Values estimated by a neural network for real and hypothetical materials.

Calculations on K₂BeSiS₄ (P2/c, monoclinic) (300 K) with ML-r2SCAN+rVV10 yield a lattice thermal conductivity of a polycrystal with 100 nm grains of 1.2 W/m·K.
With ML-r2SCAN+rVV10, we obtain for Cs₁₀Si₄Te₂Se (Cm, monoclinic) (300 K) a lattice thermal conductivity of a polycrystal with 100 nm grains of 0.33 W/m·K.